Formula	Symmetry	Theory	Bulk resistivity at room temperature [μΩ cm]
Sc4CTe2S	P2/m	ML-DFT (r2SCAN)	47
WNiTe2	P63/mmc	ML-DFT (r2SCAN)	82